These calculated values have been blurred a little, so none is exact

Formula, Case, Functional, Binding energy evaluated at mid-gap [eV]
wurtzite GaN, Fe on Ga's site next to Li on Ga's site, approximate HSE06, 0.6